AsEr2NaS7 features an ML-estimated mean atomic volume of 21.8 Å³.
The ML-estimated longitudinal sound speed of Gd2Be6Zn3Sb8 is usually quoted as 4.21 km/s.
At room temperature the ML-estimated bulk modulus of SrFe2Ge0.4O3.6 is approximately 93 gigapascals.
IIRC the ML-estimated heat of formation of Ba4MnBe3H12O15 is around -1.9 eV/atom.